# Learned estimates of DFT results for materials that may not exist (not first-principles results)

Task: estimate the ML-r2SCAN+rVV10 result for a-WO3–MgO–ZrO2 (68 mol% WO3, 18 mol% MgO, 14 mol% ZrO2) (remark: a learned potential made the glass).
Answer: density 5.4 g/cm³

Task: estimate the ML-r2SCAN+rVV10 result for a-Ga0.63Al0.37O1.04N0.31 (remark: a learned potential made the glass).
Answer: density 4.5 g/cm³

Q: What does ML-r2SCAN+rVV10 give for a-Nb14Si9Te73Se4 (at.%) (remark: a learned potential made the glass)?
A: The density is 5.2 g/cm³.

Q: What does ML-r2SCAN+rVV10 give for a-In2O3–TiO2–Al2O3 (46.2 mol% In2O3, 46.2 mol% TiO2, 7.7 mol% Al2O3) (remark: a learned potential made the glass)?
A: The density is 5.7 g/cm³.

Q: What does ML-r2SCAN+rVV10 give for a-Hf0.77Al0.23O0.75N0.75 (remark: a learned potential made the glass)?
A: The density is 8.9 g/cm³.

Task: estimate the ML-r2SCAN+rVV10 result for a-Ge40As23Te37 (at.%) (remark: a learned potential made the glass).
Answer: density 5.3 g/cm³

Task: estimate the ML-r2SCAN+rVV10 result for a-Ge52Sb17Se31 (at.%) (remark: a learned potential made the glass).
Answer: density 5.2 g/cm³

Task: estimate the ML-r²SCAN result for Fe66Cu23Nb11 metallic glass (at.%) (remark: a learned potential made the glass).
Answer: density 8.1 g/cm³

Task: estimate the ML-r2SCAN+rVV10 result for a-B0.58Mg0.42O1.04N0.17 (remark: a learned potential made the glass).
Answer: density 2.5 g/cm³

Q: What does ML-r2SCAN+rVV10 give for amorphous Zr51Nb26Hf23 oxynitride with 34% N (remark: a learned potential made the glass)?
A: The density is 6.5 g/cm³.

Task: estimate the ML-r2SCAN+rVV10 result for a-ZrO2–ZnO–HfO2–Ta2O5 (53.1 mol% ZrO2, 31.6 mol% ZnO, 13.3 mol% HfO2, 2 mol% Ta2O5) (remark: a learned potential made the glass).
Answer: density 6.3 g/cm³

Q: What does ML-r2SCAN+rVV10 give for amorphous Ti64N22Bi14 oxide (remark: a learned potential made the glass)?
A: The density is 4.8 g/cm³.

Task: estimate the ML-r2SCAN+rVV10 result for amorphous Hf78Nb12P10 oxide (remark: a learned potential made the glass).
Answer: density 7.9 g/cm³

Task: estimate the ML-r²SCAN result for Al63Ni26Hf11 metallic glass (at.%) (remark: a learned potential made the glass).
Answer: density 5.9 g/cm³

Q: What does ML-r²SCAN give for Mn67B33 metallic glass (at.%) (remark: a learned potential made the glass)?
A: The density is 6.1 g/cm³.

Task: estimate the ML-r2SCAN+rVV10 result for a-SiO2–Y2O3–Al2O3–B2O3 (85.7 mol% SiO2, 6.9 mol% Y2O3, 4.6 mol% Al2O3, 2.9 mol% B2O3) (remark: a learned potential made the glass).
Answer: density 2.6 g/cm³